Hf5Ge3 on 6H-SiC(000-1) was studied in ML-r2SCAN meta-GGA, where its specific interface energy γ_i equals 1.79 J/m2.
Within ML-r2SCAN meta-GGA, Sr6NiAu (P-31c) is found to have an ω_p of 1.84 eV.
Within ML-r2SCAN meta-GGA, cubic Rh2As (Fm-3m) is found to have an α_V/3 at 300 K of 8.2 ppm/°C.
Within ML-HSE06 + spin-orbit coupling, the MgSTe (Te content 12.5%)/In0.125Al0.6875Ga0.1875As0.625Sb0.375 heterojunction, pseudomorphic on InAs(001) (remark: this method failed a lab check) is found to have a valence band step from In0.125Al0.6875Ga0.1875As0.625Sb0.375 to MgS0.875Te0.125 of -1.57 eV.
Within ML-r2SCAN meta-GGA, the monoclinic Mg3La3Au2B (11-2) surface (C2/m) is found to have a work function φ of 3.11 eV.
CuPd(110)/Ti2N(111) was studied in ML-r²SCAN+rVV10 (remark: this method failed a lab check), where its W_sep equals 3.32 J/m2.
The Pt_Cu + Cu_Pt antisite pair in rhombohedral Pt2CuSn4 (R-3m) (charge: 0) was studied in ML-r2SCAN meta-GGA, where its energy required to interchange two atoms on nearby lattice sites equals 0.62 eV.
Within ML-r²SCAN+U, the (130) surface of MnVO3 (Cmcm) is found to have an IP of 4.91 eV.
the MgZnO (Mg content 6.25%)/In0.3125Al0.4375Ga0.25N heterojunction, pseudomorphic on Al0.5Ga0.5N(0001) was studied in ML-HSE06 + spin-orbit coupling (remark: this method failed a lab check), where its valence band step from In0.3125Al0.4375Ga0.25N to Mg0.0625Zn0.9375O equals -0.02 eV.
Within ML-r2SCAN meta-GGA, the orthorhombic YAuZn2 (010) surface (Cmcm) is found to have a surface energy per unit area of 1.12 J/m2.
Within ML-r2SCAN meta-GGA, TiPt3 on Cd2SeTe(001) is found to have a specific interface energy γ_i of 1.00 J/m2.
Within ML-r²SCAN+rVV10, In(101)/WC-terminated W2C(110) (remark: this method failed a lab check) is found to have a W_sep of 2.44 J/m2.
orthorhombic BaTi16Mn2Ga5Cu2 (Immm) was studied in ML-r2SCAN meta-GGA, where its ω_p equals 1.62 eV.
a-ZrO2 with an Ag3Ir overlayer was studied in ML-r2SCAN meta-GGA (remark: a learned potential made the glass; this method failed a lab check), where its effective work function equals 4.15 eV.
the AlAs/In0.5Al0.1875Ga0.3125P heterojunction, pseudomorphic on GaAs(001) was studied in ML-HSE06 + spin-orbit coupling (remark: this method failed a lab check), where its valence band step from In0.5Al0.1875Ga0.3125P to AlAs equals 0.03 eV.
the GaSb(111)A (F-43m)/LaOS(110) (Cmce) heterojunction was studied in ML-r²SCAN+rVV10 with HSE06 band edges, where its valence band step from LaOS to GaSb equals 0.87 eV.
monoclinic Mg2FeTe4 (C2/m) was studied in ML-r2SCAN meta-GGA, where its formation energy equals -0.51 eV per atom.
Within ML-r²SCAN+rVV10 with HSE06 band edges, Fm-3m CoSi2(111) on R-3m CdCl2(0001) (remark: this method failed a lab check) is found to have an electron injection barrier of 1.17 eV.
Ge2SbI2Cl3 (P-1) was studied in ML-r2SCAN meta-GGA, where its estimated band gap equals 1.85 eV.
Pb2CuNb3O10 (I41/amd) was studied in ML-r2SCAN meta-GGA, where its elastic shear modulus equals 51 GPa.
Within ML-r²SCAN with HSE06 band edges, a F substitutional on S (F_S) in monoclinic Mg6SeS5 (C2/m) (at the allowed chemical potentials that minimize its formation energy) (remark: further charges may be stable) is found to have a defect formation enthalpy with the Fermi energy at midgap of 0.17 eV.
P0.29Co0.28Hf0.23Fe0.2 metallic glass was studied in ML-r2SCAN meta-GGA (remark: a learned potential made the glass), where its density equals 9.65 g cm⁻³.
Within ML-r²SCAN+rVV10, Na(110)/MgAl2O4(001) (remark: this method failed a lab check) is found to have a W_sep of 0.39 J/m2.
Within ML-r²SCAN with HSE06 band edges, Hf3Rh5 on top of c-BN(001) (remark: this method failed a lab check) is found to have an electron injection barrier of 3.38 eV.